Machine-learning estimates for materials that may not exist (not calculations):

* AlBi3Se6 [R3m], neutral Se vacancy, Se-rich chemical potentials: ML-r²SCAN+rVV10 E_form 1.66 eV
* BaNiO3(11-20) (P6_3/mmc) with a NbGe2(10-10) (P6_222) overlayer: ML-r²SCAN+rVV10 with HSE06 band edges (remark: this method failed a lab check) electron barrier height 0.44 eV
* AlGa6Zn5(31-2) surface [C2/m]: ML-GGA-PBEsol surface energy σ 0.66 J/m2
* AuPdCa3(101) surface [P2_1/m]: ML-RPBE ΔE_H (RPBE) -0.43 eV
* CaZrO3(100) (Pnma) with a TaRu(101) (P4/mmm) overlayer: ML-r²SCAN+rVV10 (remark: this method failed a lab check) ideal work of separation 2.39 J/m2
* CoFeZrSc(100) surface [F-43m]: ML-r²SCAN work function 3.63 eV
* Au9Ni8V12Be(100) surface [P4/mmm]: ML-r²SCAN surface energy σ 1.82 J/m2
* Ba2PtO4 [I4/mmm], Pt and Ba on each other's sites, charge: 0: ML-r²SCAN antisite pair formation energy (nearby sites) 5.61 eV
* W impurity in Al at T = 900 K: ML-r²SCAN free energy change per solute atom on segregation from the bulk to grain boundaries -0.34 eV
* two-layer LaTe2S slab: ML-r²SCAN+rVV10 (remark: this method failed a lab check) W_sep 0.381 J/m2
* ZrRuSi deposited on 4H-SiC(000-1): ML-r²SCAN interface energy E_int 1.70 J/m2
* MnFe3SbAl3 [R-3m], neutral Fe vacancy, Fe-rich chemical potentials: ML-r²SCAN E_form 0.32 eV
* AlAgNa2P2 [P2_1], P self-interstitial, under the most favorable growth conditions for the defect: ML-r²SCAN with HSE06 band edges (remark: further charges may be stable) formation energy ΔE_f with the Fermi level at the center of the bandgap 1.77 eV
* LuTmO3 [Pnma]: ML-HSE ε_s 30.5
* WZr2I2O10 [C2/m]: ML-r²SCAN estimated electronic band gap 2.09 eV
* crystalline Ca3Sc on amorphous Al2O3 with 2 O/nm² between them: ML-r²SCAN (remark: a learned potential made the glass; this method failed a lab check) eWF 3.20 eV
* SnSrP [P4/nmm], Sr and Sn on each other's sites, charge: 0: ML-r²SCAN+rVV10 antisite pair formation energy (nearby sites) 2.28 eV
* YB2C [Pmma]: ML-r²SCAN estimated electronic band gap 0.00 eV
* SnAl2O5 [Cmcm], H at an interstitial site: an ML model of the study of a defect (r²SCAN, against HSE06's band edges) (remark: further charges may be stable) defect formation energy (DFE) with E_F at the center of the band gap, under defect-favoring growth conditions 0.22 eV
* Ir5Zr2Cu2 [P4/mmm]: ML-HSE estimated electronic band gap 0.00 eV
* interface of MgSe with Al0.625Ga0.375As0.4375Sb0.5625 grown on InP(001): ML-HSE06+SOC (remark: this method failed a lab check) conduction band offset (Al0.625Ga0.375As0.4375Sb0.5625 relative to MgSe) 0.19 eV
* a-Te-Nb-Sc-O (cation ratio Te:Nb:Sc = 56:37:7): ML-r²SCAN (remark: a learned potential made the glass) low-frequency dielectric constant 23.7
* InCuTe2 [I-42d], Sc at the Cu position, under the most favorable growth conditions for the defect: ML-r²SCAN+rVV10 with HSE06 band edges (remark: further charges may be stable) formation energy ΔE_f with the Fermi level at the center of the bandgap 1.83 eV
* Ag3Ga5Na2Te10 [I-42d]: ML-r²SCAN r2SCAN electronic dielectric constant 8.3